ML estimates for real and hypothetical materials

| crystal | space group | case | method | remark | result |
|---|---|---|---|---|---|
| Y4Rh7Ge6 | I4/mmm, tetragonal | - | ML-r²SCAN | - | estimated band gap 0.0 eV |
| monolayer MoSSe (Se side down) on Fe(110) | - | - | ML-r²SCAN+rVV10 | - | unrelaxed work of separation W_sep 1.4 J m-2 |
| NaInPo2 | I4/mcm, tetragonal | temperature: 300 | ML-r²SCAN+rVV10 | - | isotropic average of the lattice thermal conductivity tensor at room temperature without isotopic disorder (phonon Boltzmann equation, r2SCAN meta-GGA) 0.7 W/(m·K) |
| amorphous titanium-germanium-selenium-sulfur (12 at.% Ti, 20 at.% Ge, 47 at.% Se and 21 at.% S) | - | - | ML-r²SCAN+rVV10 | a learned potential made the glass | ρ 3.8 g/cc |
| Mn8Al | I4/mmm, tetragonal | - | ML-r²SCAN | - | bulk modulus 79 GPa |
| Mg2Ga8NiSb3As7 | P21 | - | ML-r²SCAN | - | ε∞ 15 |
| a-Zr0.9Sc0.1O1.95/MoS2 monolayer heterojunction | - | - | ML-r²SCAN with hybrid band edges | a learned potential made the glass; this method failed a lab check | barrier height for electrons going from MoS2 to Zr0.9Sc0.1O1.95 1.9 eV |
| Sr2LaCoO5 | Pmma, orthorhombic | migration of the Co vacancy, ion charge: 3, path: the easiest | ML-r²SCAN on a learned potential's paths | - | E_mig 1.8 eV |
| ordered Al0.5Ga0.5(110) slab | Pnma, orthorhombic | - | ML-RPBE | - | vacuum work function 4.0 eV |
| CdAl4As4Se | R3m | Br on Se's site, in the growth that favours it most | ML-r²SCAN with HSE06 band edges | further charges may be stable | formation energy with the Fermi level at midgap 0.6 eV |
| RhPd2Au3Ni4 | Amm2 | (001) surface | ML-RPBE | - | energy of hydrogen adsorption with the revised Perdew–Burke–Ernzerhof (RPBE) functional 0.0 eV |
| LaTe contact on InAlAs2 (110) | - | - | ML-r²SCAN | - | interfacial energy 0.2 J m-2 |
| Zr6Sc6Si10Pd2Rh15 | Pmmm, orthorhombic | - | ML-r²SCAN | - | G-modulus 93 GPa |
| Sc2OsNi | Fm-3m | (311) surface | ML-r²SCAN | - | vacuum work function 3.4 eV |
| Sr2F6P5 | I4/mmm | (107) surface | ML-r²SCAN | - | vacuum work function 4.1 eV |
| ordered Sn0.125Ge0.875S | P21/c, monoclinic | - | ML-r²SCAN+rVV10 | - | average linear thermal expansion coefficient at room temperature 11 ppm/K |
| CuAu (101) coating on Ta-terminated Ta2AlC (0001) (211 MAX type) | - | - | ML-r²SCAN+rVV10 | this method failed a lab check | ideal work of separation (W_sep) 4.2 J m-2 |
| Er2MgS4 | Fd-3m, cubic | Li_i center | an ML model of the study of a defect (r²SCAN+rVV10, against HSE06's band edges) | further charges may be stable | mid-gap defect formation energy in the most favourable chemical-potential limit -0.8 eV |
| amorphous Sb55Sr45 oxynitride with 25% N | - | - | ML-r²SCAN | a learned potential made the glass | estimated E_gap (incl. tail states) 2.3 eV |
| Ir contact on 4H-SiC (0001) | - | - | ML-r²SCAN with HSE06 band edges | this method failed a lab check | Schottky barrier height for electrons 2.2 eV |
| NiP3 contact on SiGe (001) | - | - | ML-r²SCAN with HSE06 band edges | this method failed a lab check | Schottky barrier height for electrons 0.5 eV |
| Li4EuZr4N7(100) slab | I41/amd, tetragonal | - | ML-GGA-PBEsol | - | vacuum work function 2.4 eV |
| CuCa2WO6 | P21/c | Cu and Ca on each other's sites, charge: 0 | ML-r²SCAN | - | energy cost of swapping two nearby atoms 1.5 eV |
| amorphous Hf17.7Al14.8Y9.7O28.9N28.9 | - | - | ML-r²SCAN | a learned potential made the glass | εs 18 |
| hexagonal CsCdBr3 | - | Nd_Cd center, in the growth that favours it most | ML-r²SCAN+rVV10 with HSE06 band edges | further charges may be stable | formation energy with the Fermi level at midgap 0.3 eV |
| TiNi2Ga contact on H-terminated diamond (111) | - | - | ML-r²SCAN | - | interfacial energy 0.6 J m-2 |
| YV2Ru2 | I4/mmm | - | ML-GGA-PBEsol | - | room-temperature resistivity 44 μΩ-cm |
| Nb7Ge | F4132, cubic | - | ML-r²SCAN | - | formation enthalpy -0.1 eV per atom |
| RbGdZnSe3 | Cmcm, orthorhombic | - | ML-HSE | - | ε∞ 4.9 |
| ordered Sc0.25Al0.75N | Cm, monoclinic | neutral Vac_N center, N-rich | ML-r²SCAN | - | formation energy 5.0 eV |
| ScPt3 (110) [Pm-3m]/ZnF2 (110) [P42/mnm] interface | - | - | ML-r²SCAN+rVV10 | this method failed a lab check | separation work 1.2 J m-2 |
| GeCa6Bi2 | P-62m, hexagonal | - | ML-r²SCAN+rVV10 | - | plasma frequency ωp 1.1 eV |